| Crystal | Space group | System | Functional | Remark | Result |
|---|---|---|---|---|---|
| Y$_{2}$CrCo$_{3}$Si$_{4}$ | #194 | - | ML-r²SCAN | - | bulk resistivity at room temperature 41.0 uOhm cm |
| AlInCl(PCl$_{4}$)$_{2}$ | #130 | 300 K | ML-r2SCAN+U | - | κ$_{L}$ (isotopically pure) 0.34 W/mK |
| Mg3MnZnSn | Pnma | - | ML-r²SCAN | - | incompressibility 51.3 GPa |
| Er2Pt on β-Ga2O3(-201) | - | - | ML-r2SCAN with HSE06 band edges | this method failed a lab check; 4f levels left out | electron barrier height -0.29 eV |
| CeAl3N4 | R-3m | - | ML-r²SCAN | - | ΔH$_{f}$ -1.40 eV per atom |
| CoAl(110) on an antifluorite-type Li$_{2}$O(111) substrate | - | - | ML-r2SCAN+rVV10 with HSE06 band edges | - | electron barrier height 5.33 eV |
| NiInO$_{3}$ | #194 | neutral point defect V$_\text{Ni}$, Ni-rich chemical potentials | ML-r²SCAN | - | formation energy E$_{f}$ 4.48 eV |
| MgS$_{0.875}$Te$_{0.125}$/In$_{0.125}$Al$_{0.0625}$Ga$_{0.8125}$As, pseudomorphic on In$_{0.3125}$Ga$_{0.6875}$As(110) | - | - | ML-HSE06 + SOC | this method failed a lab check | CBM of the second layer relative to the first layer -0.78 eV |
| film of PdCoO$_{2}$(0001) on CuGaS$_{2}$(110) | - | - | ML-r2SCAN+rVV10 | this method failed a lab check | ideal work of separation (W$_{sep}$) 2.69 J/m2 |
| GaAs$_{0.25}$Sb$_{0.75}$/In$_{0.0625}$Al$_{0.9375}$As, pseudomorphic on GaAs(001) | - | - | ML-HSE06 + SOC | this method failed a lab check | VBM of the first layer relative to the second layer 1.45 eV |
| Ce$_{2}$PtIn$_{8}$(001) slab | #123 | - | ML-r²SCAN | - | work function Φ 3.82 eV |
| Ba2Ag2TeSeF2 | P4mm | - | ML-HSE | - | high-frequency dielectric constant 5.19 |
| CsLiMnS2 | I-4m2 | at 300 K | ML-r²SCAN | - | κ$_{L}$ (isotopically pure) 2.56 W/mK |
| Na$_{5}$Mg$_{10}$In$_{4}$ScTe$_{20}$(010) slab | #31 | - | ML-r2SCAN+rVV10 | - | valence band maximum below the vacuum level 5.31 eV |
| two-layer LuSe$_{3}$ slab | - | - | ML-r2SCAN+rVV10 | this method failed a lab check | work of adhesion (W$_{ad}$) 0.385 J/m2 |
| GdB3O6 | Cc | (101) surface, from the bulk band edges | ML-r²SCAN | - | valence band maximum below the vacuum level 7.46 eV |
| BaMo(AsO$_{4}$)$_{2}$(0001) slab | #147 | - | ML-r²SCAN | - | valence band maximum below the vacuum level 3.92 eV |
| Sr2P2S6 | P21/c | F on S's site | ML-HSE | further charges may be stable | (0/+) level relative to the valence band maximum 1.92 eV |
| SnHfO$_{4}$(010) slab | #13 | - | ML-RPBE | - | energy of hydrogen adsorption with the revised Perdew–Burke–Ernzerhof (RPBE) functional -0.47 eV |
| Ba$_{3}$CaTe$_{4}$(110) slab | #13 | from the bulk band edges | ML-r2SCAN+rVV10 | - | valence band maximum below the vacuum level 4.51 eV |
| a-Te–Al–Ta–O (21.1 at.% Te, 12.3 at.% Al, 1.8 at.% Ta and 64.9 at.% O) | - | - | ML-r2SCAN+rVV10 | a learned potential made the glass | mass density 4.96 g/cm^3 |
| Ta$_{4}$Zr$_{3}$Zn | #123 | - | ML-r²SCAN | - | plasma frequency ω$_{p}$ 4.71 eV |
| Lu$_{2}$Ag$_{2}$O$_{2}$TeS | #99 | - | ML-HSE | - | high-frequency dielectric constant 6.73 |
| HoMnPS | #12 | point defect I$_\text{S}$, at the chemical potential limit most favorable to the defect | ML-r2SCAN+rVV10 with HSE06 band edges | further charges may be stable | defect formation energy at mid-gap 1.07 eV |